SmCoC2 (space group Amm2) by ML-r2SCAN → lowest plasmon 15.9 eV
In₂TeF₆ (space group #164) by ML-r2SCAN+rVV10 shifted to the HSE06 gap → refractive index at 589 nm (along c) 1.97